Crystal	Symmetry	Theory	Remark	Result
In₀.₄₃₇₅Ga₀.₅₆₂₅Sb/In₀.₄₃₇₅Al₀.₂₅Ga₀.₃₁₂₅As₀.₄₃₇₅Sb₀.₅₆₂₅ heterostructure, strained to GaAs₀.₂₅Sb₀.₇₅ (001)	-	ML-HSE06 + SOC	this method failed a lab check	valence band offset ΔEv (positive if lower in In₀.₄₃₇₅Al₀.₂₅Ga₀.₃₁₂₅As₀.₄₃₇₅Sb₀.₅₆₂₅) 0.50 eV
monolayer h-BN on Ru(10-11)	-	ML-r²SCAN+rVV10 with HSE06 band edges	this method failed a lab check	n-type barrier height 2.41 eV
Zn4TeS3	I-42m	ML-r2SCAN	-	ε∞ (r2SCAN) 6.07
AgMg(110)/TaN(101̄0) (tungsten carbide type)	-	ML-r²SCAN+rVV10	this method failed a lab check	W_sep 1.64 J/m^2